Output of a DFT surrogate for real and hypothetical materials (not first-principles results).

We ran ML-r2SCAN on Co₈Mo₂RuRh₂ (P4/mmm) and found that its least unscreened plasma energy over polarisations is 3.08 eV.
When V₅Rh₄Fe (P4/mmm) is calculated with ML-r2SCAN, the least unscreened plasma energy over polarisations is 3.73 eV.
When Ba₄La₂Ga₉Ge₃Pt₆ (P-3m1) is calculated with ML-r2SCAN, the least unscreened plasma energy over polarisations is 1.72 eV.
We ran ML-r2SCAN on Bi₂InS₆ (P321) and found that its least unscreened plasma energy over polarisations is 1.29 eV.
When Si₃Au₄Al₄ (Immm) is calculated with ML-r2SCAN, the least unscreened plasma energy over polarisations is 3.68 eV.
When SeCoZn (C2/c) is calculated with ML-r2SCAN, the least unscreened plasma energy over polarisations is 0.61 eV.
When TaNb₁₄Pt (P4/mmm) is calculated with ML-r2SCAN, the least unscreened plasma energy over polarisations is 6.16 eV.
We ran ML-r2SCAN on ThRhPt (Imma) and found that its least unscreened plasma energy over polarisations is 3.46 eV.